A fitted model's guesses for real and hypothetical materials:

orthorhombic Mg₂ZrO₄ (space group Ama2), at 300 kelvin
functional: ML-r2SCAN
tunnelling percent of conductivity: 9.9

monoclinic K₃AlO₃ (space group C2/m), at 300 kelvin
functional: ML-r2SCAN
tunnelling percent of conductivity: 27.4

cubic ordered Sn₀.₁₂₅Ge₀.₈₇₅ (space group P-43m), at 300 kelvin
functional: ML-r2SCAN
tunnelling percent of conductivity: 0.7

orthorhombic CdCaS₂ (space group Pmc2₁), at 300 kelvin
functional: ML-r2SCAN
tunnelling percent of conductivity: 5.0

rhombohedral Bi₂TeSe₂ (space group R3m), at 300 kelvin
functional: ML-r²SCAN+rVV10
tunnelling percent of conductivity: 6.9

orthorhombic Na₃Ca₂CuO₆ (space group Fddd), at 300 kelvin
functional: ML-r2SCAN
tunnelling percent of conductivity: 8.2

monoclinic WFe₂O₆ (space group C2/c), at 300 kelvin
functional: ML-r2SCAN
tunnelling percent of conductivity: 12.2

monoclinic AlBr₃ (aluminium bromide) (space group C2/m), at 300 kelvin
functional: ML-r²SCAN+rVV10
tunnelling percent of conductivity: 3.8